Estimated by a model fitted to DFT

alpha-Al2O3 (R-3c), nearest-neighbor pair of an extra, interstitial F atom and an As atom occupying an O site / estimated HSE06 / complex binding energy for total charge +2: 2.94 eV
wurtzite GaN, substitutional As on the Ga site paired with one Mn atom in place of a host Ga atom at nearest-neighbour distance / ML-predicted HSE06 / energy released by the reaction As_Ga(+2) + Mn_Ga(-1) → As_Ga–Mn_Ga(+1): 1.14 eV
β-Ga2O3, C on O's site next to a vacancy of Ga / estimated HSE06 / binding energy at E_F = the host's own trapped hole's level: 6.51 eV
bromellite (BeO), nearest-neighbour configuration of a vacancy on the O sublattice and Ca at a site normally held by Be / ML-predicted HSE06 / binding energy with pair and constituents neutral: 1.98 eV
wurtzite ZnO, substitutional Ga on the Zn site immediately neighbouring substitutional As on the Zn site / ML-estimated HSE06 / fixed-charge binding energy (q = +2): -0.4 eV
Si-I, Mg_Si-Pt_Si complex / ML-predicted HSE06 / energy released by the reaction Mg_Si(-1) + Pt_Si(0) → Mg_Si–Pt_Si(-1): 1.67 eV
rutile GeO2 (P42/mnm), Lu at a site normally held by Ge adjacent to an interstitial C atom / estimated HSE06 / pair binding energy for a Fermi level at mid-gap: 1.39 eV
α-quartz SiO2, Zn at a Si site paired with a Li_i interstitial / estimated HSE06 / binding energy (positive if they attract) (between neutral defects): 7.41 eV
zinc-blende InP (F-43m), B on the In sublattice adjacent to Mg substituting for In / ML-HSE06 / binding energy for E_F pinned at the conduction band's bottom: 0.02 eV
rhombohedral perovskite LaAlO3, Cu atom at an interstitial site beside a Nb atom occupying an Al site / ML-estimated HSE06 / binding energy (positive if they attract) (Nb_Al(+1) + Cu_i(+1) → Nb_Al–Cu_i(+2)): 0.2 eV
monoclinic HfO2 (P21/c), nearest-neighbour configuration of Na at an interstitial site and Mn occupying one Hf site / ML-predicted HSE06 / fixed-charge binding energy (q = +1): 0.41 eV
cuprite Cu2O, H at an interstitial site in the first coordination shell of Zr on the Cu sublattice / ML-estimated HSE06 / neutral binding energy: 1.32 eV
rutile SnO2 (P42/mnm), N-on-O substitution in the first coordination shell of substitutional N on the O site / ML-estimated HSE06 / binding energy (positive if they attract) (N_O(-1) + N_O(0) → N_O–N_O(-1)): 0.2 eV
wurtzite AlN (P63mc), Fe_Al-P_N complex / ML-estimated HSE06 / pair binding energy at total charge -1: 0.47 eV
tetragonal SrTiO3, P on O's site next to Sc on Ti's site / ML-estimated HSE06 / binding energy evaluated at the host's own trapped hole's level: 0.58 eV
bixbyite Y2O3, Ca on Y's site next to interstitial Li / ML-estimated HSE06 / association energy for Ca_Y(-1) + Li_i(+1) → Ca_Y–Li_i(0): 0.47 eV
litharge-type SnO, Mo-on-Sn substitution next to As on the Sn sublattice / surrogate HSE06 / neutral complex dissociation energy: 0.56 eV
orthorhombic Si2N2O, S on O's site next to Sc on Si's site / ML-estimated HSE06 / binding energy, neutral complex from neutral partners: 1.51 eV
CuAu-I ordered InGaAs2 (P-4m2), 1NN complex of P on the As sublattice with a vacancy on the In sublattice, an ordered alloy / ML-HSE06 / neutral complex dissociation energy: 0.27 eV
4H-SiC, Ga occupying one C site paired with Ni substituting for Si at nearest-neighbour distance / ML-estimated HSE06 / neutral complex dissociation energy: 1.65 eV
cubic BAs (F-43m), Si on B's site next to Y on B's site / ML-HSE06 / association energy for Si_B(+1) + Y_B(0) → Si_B–Y_B(+1): -0.04 eV
zinc-blende GaAs (F-43m), lithium replacing a gallium atom paired with a vacant arsenic site / ML-estimated HSE06 / binding energy for Li_Ga(0) + v_As(+1) → Li_Ga–v_As(+1): 1.99 eV
crystalline InGaZnO4, with Ga and Zn ordered in rows, first-neighbour pair formed by Si occupying one Ga site and the Ge_In substitutional defect / estimated HSE06 / charge-conserving binding energy for Ge_In(+1) + Si_Ga(+1) → Ge_In–Si_Ga(+2): -0.28 eV
bixbyite In2O3 (Ia-3), substitutional K on the In site as a nearest neighbour of Hf on the In sublattice / ML-predicted HSE06 / energy lowering upon pairing, Hf_In(+1) + K_In(0) → Hf_In–K_In(+1): 0.36 eV
cubic GaP, C_Ga-Cd_Ga complex / ML-predicted HSE06 / binding energy (positive if they attract) (C_Ga(-1) + Cd_Ga(-1) → C_Ga–Cd_Ga(-2)): 0.05 eV
rutile TiO2, Ge on Ti's site next to Nb on Ti's site / ML-estimated HSE06 / binding energy, neutral complex from neutral partners: -0.05 eV
bulk 2H-MoS2, single F atom replacing S adjacent to one Sr atom in place of a host Mo atom / surrogate HSE06 / binding energy with pair and constituents neutral: 2.24 eV
h-BN (P63/mmc), nearest-neighbour configuration of Sr substituting for B and one C atom in an interstitial position / ML-estimated HSE06 / binding energy of the neutral pair: 2.94 eV
zinc-blende ZnS, Fe at a Zn site next to a W atom occupying a Zn site / surrogate HSE06 / binding energy (attraction positive) for Fe_Zn(0) + W_Zn(+1) → Fe_Zn–W_Zn(+1): 0.21 eV
2H-WSe2, C-on-W substitution adjacent to Mo on the W sublattice / estimated HSE06 / Fermi-level-dependent binding energy at mid-gap: -0.01 eV
HfZrO4 (Pc), P on the O sublattice immediately neighbouring As on the Hf sublattice, an ordered alloy / ML-HSE06 / binding energy for As_Hf(-1) + P_O(-1) → As_Hf–P_O(-2): 0.88 eV
C (Fd-3m), Pt_C-Sn_C complex / surrogate HSE06 / binding energy, neutral complex from neutral partners: 0.83 eV